Estimates for ideal, clean interfaces

Crystal, Theory, Remark, Work of separation (WoS) [J/m²]
orthorhombic TlAgTe (101) covered by hexagonal hafnium (101̄1), surrogate r²SCAN+rVV10, this method failed a lab check: work of separation, 2.1
tetragonal copper dialuminide (101) covered by trigonal silver subfluoride (101̄0), surrogate r²SCAN+rVV10, -, 2.3
P4/nmm TmOI(001) on C2/m AlNbO4(20-1), surrogate r²SCAN+rVV10, -, 0.2
hexagonal ZrNi₃ (101̄1) covered by hexagonal terbium (0001), surrogate r²SCAN+rVV10, -, 4